Properties predicted by machine learning for real and hypothetical materials:

ML-r2SCAN meta-GGA run on Mg6Pt2Sb (space group C2/m) finished: ρ × λ (worst axis) = 22.0 ×10⁻¹⁶ Ω m²
ML-r2SCAN meta-GGA run on Ba2Ir2Al3 (space group C2/m) finished: ρ × λ (worst axis) = 36.4 ×10⁻¹⁶ Ω m²
ML-r2SCAN meta-GGA run on Sr12Hf3MnZn2 (space group P42/mnm) finished: ρ × λ (worst axis) = 120 ×10⁻¹⁶ Ω m²
ML-r2SCAN meta-GGA run on La2Ag7Zn3 (space group P2/m) finished: ρ × λ (worst axis) = 17.7 ×10⁻¹⁶ Ω m²
ML-r2SCAN meta-GGA run on Ba2Ca2Ga3Ir5Pd2 (space group P21) finished: ρ × λ (worst axis) = 66 ×10⁻¹⁶ Ω m²
ML-r2SCAN meta-GGA run on Zr3NaO (space group Cmcm) finished: ρ × λ (worst axis) = 41.6 ×10⁻¹⁶ Ω m²
ML-r2SCAN+rVV10 run on SrTh2As3 (space group Cmmm) finished: ρ × λ (worst axis) = 33.5 ×10⁻¹⁶ Ω m²
ML-r2SCAN meta-GGA run on CePt5Sb (space group P-1) finished: ρ × λ (worst axis) = 46.8 ×10⁻¹⁶ Ω m²
ML-r2SCAN meta-GGA run on IrPtAs (space group Pmn21) finished: ρ × λ (worst axis) = 30.6 ×10⁻¹⁶ Ω m²
ML-r2SCAN meta-GGA run on Hf4Au2In3 (space group C2/m) finished: ρ × λ (worst axis) = 33.6 ×10⁻¹⁶ Ω m²
ML-r2SCAN meta-GGA run on Pd3In (space group P4/mbm) finished: ρ × λ (worst axis) = 17.4 ×10⁻¹⁶ Ω m²
ML-r2SCAN meta-GGA run on La8Zn2Al (space group C2/m) finished: ρ × λ (worst axis) = 30.1 ×10⁻¹⁶ Ω m²